C5H9YN2O8 in C2221 was studied in ML-r²SCAN+rVV10 shifted to the HSE06 gap, where its birefringence at 589 nm equals 0.066.
Ba2YBiO6 in C2/m was studied in ML-r²SCAN shifted to the HSE06 gap, where its birefringence at 589 nm equals 0.0140.
Within ML-r²SCAN shifted to the HSE06 gap + SOC, YTeBr in Pmmn is found to have a birefringence at 589 nm of 0.56.
Within ML-r²SCAN+rVV10 shifted to the HSE06 gap, Rb2NaAlAs2 in Ibam is found to have a birefringence at 589 nm of 0.174.